# Values estimated by a neural network for real and hypothetical materials

Calculations on a film of tetragonal InGaSb<sub>2</sub>(001) [zincblende (100)] on hexagonal Fe(0001) with ML-r2SCAN+rVV10 (remark: this method failed a lab check) yield a work of separation of 2.12 J m⁻².